Machine-learning estimates, not calculations

We ran ML-estimated DFT-HSE06 on a substitutional Co impurity at the Si site neighboring a substitutional As impurity at the Si site (Co_Si–As_Si) in 4H-carborundum (remark: shallow levels aren't counted) and found that its transition level above valence band (+1/0) is 0.79 eV. When a vacancy on the O sublattice neighboring a substitutional Ag impurity at the Hf site (V_O–Ag_Hf) in o-hafnium(IV) oxide (#29) is calculated with ML-predicted DFT-HSE06 (remark: shallow levels aren't counted), the transition level above valence band (-4/-5) is 5.81 eV.